Surrogate-model predictions

1. Ta₅Si₃ (101)/CaSb₂O₆ (101̄1): estimated r²SCAN+rVV10 (remark: this method failed a lab check: work of separation) work of interfacial separation 3.23 J/m^2
2. RbF (100)/LaOF (100): estimated r²SCAN+rVV10 work of interfacial separation 0.81 J/m^2